Rough figures, taken from calculations and perturbed at random

When a complex of an Al atom occupying a Hf site and Sr at a Hf site in HfO2 (space group Pca21) is calculated with approximate HSE06 (remark: the host may rearrange around Al_Hf–Sr_Hf(0)), the binding energy for Al_Hf(0) + Sr_Hf(0) → Al_Hf–Sr_Hf(0) is 1.35 eV.
When an empty O lattice site in the first coordination shell of C occupying one O site in α-Al2O3 is calculated with approximate HSE06 (remark: the host may rearrange around C_O–v_O(+8); C_O–v_O(+8) may not be converged; C_O–v_O(+6) can rearrange into a lower defect; the host may rearrange around C_O–v_O(+6); C_O–v_O(+6) may not be converged), the +8/+6 level below the conduction band minimum is 8.12 eV.